Values estimated by a neural network for materials that may not exist (not first-principles results).

| Formula | Space group | Theory | Cohesive energy with spin-orbit coupling [eV/atom] |
|---|---|---|---|
| monoclinic As2 Sc3 Se1 | C2/m, No. 12 | ML-r2SCAN+rVV10 | 5.30 |
| orthorhombic Ag2 Cu2 Te4 Ti1 | C222, No. 21 | ML-r2SCAN+rVV10 | 3.48 |